Estimates, from a fitted model

ML-estimated work function Φ [eV]:
tantalum titanium chloride (Ta₀.₁Ti₀.₉Cl₂): 4.3
RbP₂Os₂: 1.2
nickel vanadium arsenide (Ni₂VAs₂): 4.8
calcium strontium palladium phosphide (Ca₀.₂₄Sr₀.₇₆Pd₃P): 3.9
Ga0.15B0.85P: 5.5
TiPSe₃: 5.2
PbBi₁.₀₅Sb₀.₉₅Te₄: 5.1
RbCr2As2: 1.3
orthorhombic ScSBr [Pmmn]: 5.0
barium chromium tantalum oxide (Ba₂CrTaO₆): 3.8
CrRh2: 4.9
praseodymium oxide (PrO₆): 5.5
PbCuSeF: 5.1
SnSi₂S₆: 5.4
palladium tin sulfide (PdSnS₃): 5.3
La-Sn compound La₃Sn₂: 3.0
IGe: 4.6
cobalt titanium niobium oxide (CoTi₀.₉₉Nb₀.₀₁O₃): 4.7
Sr₂CaSi₃WN₈: 3.9
K₂SeI₆: 5.1
Eu₂B₄S₁₃: 5.0
Ni₂MnAs₀.₂₅Sb₀.₇₅: 4.6
Cr0.78W0.22: 4.5
rhombohedral lanthanum strontium manganese oxide (La₀.₆Sr₀.₄MnO₃) [R3̄c]: 4.7